Values estimated by a neural network for possibly hypothetical materials (not first-principles results):

When glassy (La2O3)0.635(Ta2O5)0.288(HfO2)0.077 is calculated with ML-r2SCAN+rVV10 (remark: a learned potential made the glass), the mass density ρ_m is 7.03 g/cm3. We ran ML-r2SCAN on Ta2MoBi (space group P4/nmm) and found that its estimated energy band gap is 0.00 eV. We ran ML-r2SCAN+rVV10 on the (111) surface of Mg2Sn (space group Fm-3m) and found that its ionization potential (IP) is 3.46 eV. We ran ML-r2SCAN+rVV10 on DyBiTe3 (space group Cc) and found that its bulk modulus K is 27.8 GPa. When glassy (Ta2O5)0.517(Nb2O5)0.161(TiO2)0.305(La2O3)0.017 is calculated with ML-r2SCAN with HSE06's shift (remark: a learned potential made the glass; this method failed a lab check), the estimated Tauc optical gap is 4.33 eV. We ran ML-r2SCAN on the (11-1) surface of Na2Ti2AlInO8 (space group P-1) and found that its ionization potential (IP) is 5.99 eV. When bilayer CuBiP2Se6 (space group 148) is calculated with ML-r2SCAN+rVV10 (remark: this method failed a lab check), the separation work is 0.271 J m-2. When a-Zr65In9Si26 (at.%) is calculated with ML-r2SCAN+rVV10 (remark: a learned potential made the glass), the energy of formation ΔE_f is -0.47 eV atom⁻¹. We ran ML-r2SCAN on a dilute Rh impurity in Mn (space group Pm-3n) and found that its solution energy referenced to the solute's elemental chemical potential is -0.98 eV. We ran ML-HSE06 with spin–orbit coupling on a zinc selenide/In0.375Al0.4375Ga0.1875P heterostructure on AlAs0.9375Sb0.0625(001) (remark: this method failed a lab check) and found that its valence band offset E_v(ZnSe) − E_v(In0.375Al0.4375Ga0.1875P) is -0.26 eV. When K3NaGa4O8 (space group P2_1) is calculated with ML-r2SCAN, the bulk modulus K is 69 GPa. When glassy Ag11Ge33Te41S15 (at.%) is calculated with ML-r2SCAN+rVV10 (remark: a learned potential made the glass), the Young's modulus of elasticity is 29.8 GPa. We ran an ML model of a dielectric-dependent hybrid with spin–orbit coupling on a potassium niobate/strontium germanate heterostructure on SrTiO3(001) (remark: this method failed a lab check) and found that its valence band offset E_v(KNbO3) − E_v(SrGeO3) is -0.22 eV. When lanthanum(001) deposited on potassium bromide (001) is calculated with ML-r2SCAN+rVV10 with HSE06 band edges, the Schottky barrier Φ_n is 0.86 eV. We ran ML-r2SCAN+rVV10 with HSE06 band edges on aluminum(111) deposited on boron oxide (01−11) and found that its Schottky barrier Φ_n is 2.75 eV. We ran ML-r2SCAN on ZnMoTeO6 (space group P2_12_12) and found that its orientation-averaged linear expansion coefficient α(300 K) is 12.9 ppm/K. We ran ML-r2SCAN+rVV10 with HSE06 band edges on CuAu(101) deposited on cadmium fluoride (111) and found that its Schottky barrier Φ_n is 0.71 eV. We ran an ML model of the study of a defect (r2SCAN, against HSE06's band edges) on the Ag_i defect in Na2Cu2MgZnTe4 (space group P2_1/m) (remark: further charges may be stable) and found that its defect formation energy E_f (E_F at midgap, most favorable chemical potentials) is 1.38 eV. We ran ML-r2SCAN on Ca2Ga3Al5 (space group P-4m2) and found that its unscreened plasma frequency is 4.47 eV. We ran ML-HSE06 on Na6Se(AsSe4)Cl (space group F-43m) and found that its estimated energy band gap is 1.44 eV. We ran ML-r2SCAN+rVV10 on SrBi2O4 (space group R-3m) and found that its hole mass is 2.38 m_e. When InGaP2(110) contacted by ScRh3 is calculated with ML-r2SCAN, the interfacial energy is -0.65 J m-2. When the Mg_i defect in MgSe (space group Pnma) is calculated with ML-r2SCAN+rVV10 with HSE06 band edges (remark: further charges may be stable), the donor level (+/0) above E_v is 3.08 eV. We ran ML-r2SCAN+rVV10 on Ag2SbO (space group P-6m2) and found that its estimated energy band gap is 0.00 eV.